These calculated values have been blurred a little, so none is exact.

Result for an In/a-ZrO2 gate stack (remark: a learned potential made the glass), approximate DFT-r2SCAN level, work of separation W_sep without relaxation: 1.0 J m-2.
System: a defect pair of F on the O site and Ti on the Al site in α-alumina (No. 167); functional: approximate DFT-r2SCAN; minimum energy found with respect to the nearest pair for charge +2 and defect–defect distance 3.86 Å: -0.1 eV.
Note that the approximate r2SCAN+rVV10 ideal work of separation (W_sep) for Tl(0001) on NiSi2(110) (fluorite structure) is 1.4 J m-2.
The approximate DFT-HSE06 result for the binding energy (> 0 is attractive) for neutral pair from neutral constituents of a defect pair of Ge on the Y site and Si on the Y site in cubic yttrium oxide (No. 206) is 3.15 eV.
Approximate r2SCAN+rVV10 with HSE06 band edges | the In2O3(100)/PtS(101) interface | valence band offset ΔE_v (positive if lower in PtS) | about -1.97 eV
According to approximate r2SCAN+rVV10 with HSE06 band edges, the conduction band offset ΔE_c (positive if lower in Cu2HgSiTe4) for the MoSe2(0001)/Cu2HgSiTe4(110) interface equals 0.53 eV.
Approximate r2SCAN+rVV10 with HSE06 band edges puts the Schottky barrier height for electrons for the Os(0001)/LaInO3(100) (orthorhombic perovskite type) interface at 1.94 eV.
Estimated separation work for BaAgSb(10-12) covered by MgSiN2(120) (approximate r2SCAN+rVV10): 1.33 J m-2.
As for a defect pair of H in an interstitial position and O in an interstitial position in 4H-silicon carbide, the binding energy (> 0 is attractive) for E_F at the VBM with approximate DFT-HSE06 comes out at 1.53 eV.
If you need the ΔSBH for electrons for sample 14 of the Si/amorphous Ti0.50Si0.50 junction with Si replaced by P at site 11 of the film (neighbour shell of 8 Ti and 1 Si), approximate HSE06 + spin-orbit coupling gives 0.11 eV.
Method: approximate r2SCAN+rVV10 with HSE06 band edges; property: valence band offset ΔE_v (positive if lower in KPrS2); structure: the Ba2HfS4(001)/KPrS2(0001) interface (remark: 4f levels left out); value: -2.05 eV.
The entry for copper containing dissolved manganese at 900 kelvin records the approximate DFT-r2SCAN Gibbs energy of GB segregation as about -0.2 eV.
Approximate DFT-HSE06 puts the binding energy (> 0 is attractive) for Al_Si[-] + Al_Si[-] -> (Al_Si–Al_Si)[2-] for a defect pair of Al on the Si site and Al on the Si site in sinoite (disilicon dinitride oxide) at about -1.3 eV.
